Output of a DFT surrogate (not first-principles results).

an a-La0.5Y0.5Se1.29N0.14/4H-SiC stack was studied in ML-r2SCAN with hybrid band edges (remark: a learned potential made the glass; this method failed a lab check), where its conduction-band offset ΔE_c (insulator relative to the semiconductor) equals -0.08 eV.
Within ML-HSE, Zn3Si2O7 (Cm) is found to have a predicted E_gap of 4.84 eV.
Within ML-r2SCAN+rVV10, C3H12NNaO8V2 (P-1) is found to have a G of 13.0 GPa.
Ba2Y4Te2S3F6 (P6_3) was studied in ML-r²SCAN, where its m_e* equals 1.08 m_e.